crystal  symmetry  theory  result
La4TiB8  Pmm2  ML-DFT-r2SCAN  estimated band gap in the presence of spin-orbit coupling 0.00 eV
Y2Ga3Mg  Cm  ML-DFT-r2SCAN  elastic tensor component C<sub>13</sub> 31 GPa